Estimates, from a fitted model

# ML-estimated thermal conductivity λ [W/mK]; ML-estimated indentation hardness [GPa]
AgCo$_{1.07}$Sn$_{0.93}$S$_{4}$: 1.22 2.79
Zr$_{1.12}$Ir$_{0.98}$Ge$_{0.27}$Sb$_{0.63}$: 5.9 8.5
Ba2GdPO6: 2.50 6.8
monoclinic NaY$_{2}$F$_{7}$ [P2]: 2.87 2.39
K$_{2}$Ti$_{3}$O$_{7}$: 2.80 5.2
monoclinic La$_{4}$SnTe$_{4}$ [C2/m]: 1.04 2.29
Cs$_{4}$CdF$_{6}$: 0.68 1.00
EuNaAs: 1.99 2.35
RbMnV3Ga2H4O14: 1.94 4.65
Rb$_{4}$SrSO$_{6}$: 0.76 1.75
BaTm$_{2}$O$_{4}$: 2.33 7.4
Mn$_{4}$Hg$_{3}$Ge$_{3}$SO$_{12}$: 1.75 4.08
Cd0.94Be0.06Te: 2.44 0.84
LiEr$_{0.11}$Y$_{0.89}$F$_{4}$: 4.69 2.68
As$_{1.85}$In$_{0.15}$S$_{3}$: 1.26 0.58
Tl$_{9}$BiSe$_{6}$: 0.368 0.84